These notes report only estimates from a machine-learned model of what the named methods would give, not calculations or measurements. Some random noise has been added.

ML-r²SCAN predicts the segregation energy (best interface site versus semiconductor bulk, negative values favour pile-up) for an interface between Pt2Ga3 (relaxed from COD 7221119) and Ge (001) containing Te substituting for Ge (remark: an idealized interface) to be about -1.8 eV.
With ML-HSE, the binding energy Eb (positive if bound) for neutral pair from neutral constituents for B on a lattice site complexed with Ni on a lattice site in diamond cubic silicon is -0.3 eV.
ML-HSE predicts the binding energy (separated minus paired, all defects neutral) for a defect pair in single-layer WSe2 with one O atom in place of a host Se atom next to the Na adatom to be 1.3 eV.
Checked the ML-r²SCAN segregation energy (dopant energy at the best interface site minus that inside the semiconductor) for a single S atom replacing Si at the amorphous SiO2/Si (001) interface (remark: an idealized interface; a learned potential made the glass) and got -1.5 eV.
The ML-r²SCAN best-site segregation energy for the B-on-Si substitution at the buried interface of HfGe2-covered Si (001) (remark: an idealized interface) is about -0.2 eV.
In the ML-r²SCAN description of Cu (111) on ZrC (001) with 9.0e14 Cl atoms per square centimetre trapped beneath the film (remark: not checked against measurements), the relaxed separation work (lower of the values for leaving the impurity on the film or on the substrate) is about 0.83 J m-2.
Checked the ML-HSE binding energy of the added interstitial for the vacancy-centred Sb4V cluster in germanium after capturing a single Ta interstitial (remark: all defects neutral) and got 1.67 eV.
